{"compound": "MgZnNiF6", "space_group": "P-31c", "method": "ML-r2SCAN+U and HSE06", "static k value": 5.9}